Ni3Au in contact with a-HfO2 / ML-r2SCAN meta-GGA (remark: a learned potential made the glass; this method failed a lab check) / effective work function: 4.43 eV
rhombohedral CuFe3Ga2(PO4)6 (space group R-3m, rhombohedral) / ML-r2SCAN+U / hole mass: 3.7 m_e
BaBi in contact with a-ZrO2 / ML-r2SCAN meta-GGA (remark: a learned potential made the glass) / unrelaxed work of separation: 1.72 J/m²
orthorhombic ordered Al0.5In0.5CuSnS4 (space group Pnma, orthorhombic), (101) facet / ML-RPBE / adsorption energy of H by RPBE: -0.63 eV
Tl(0001) on La2SiO5(−101) (X1 oxyorthosilicate structure) / ML-r2SCAN+rVV10 (remark: this method failed a lab check) / work of separation: 0.51 J/m²
orthorhombic CaHg2Te3 (space group Imm2, orthorhombic), (010) facet / ML-r2SCAN meta-GGA / ionization energy: 5.70 eV
BaHf0.5Ti0.5O3/PbZr0.5Ti0.5O3 on KTaO3(001) / an ML model of a dielectric-dependent hybrid with spin–orbit coupling (remark: this method failed a lab check) / hole barrier from the first layer into the second: -1.10 eV
junction between Ge0.9375Sn0.0625 and Si0.25Ge0.6875Sn0.0625, strained to GaAs (110) / ML-HSE06 with spin–orbit coupling (remark: this method failed a lab check) / electron barrier from the first layer into the second: 0.08 eV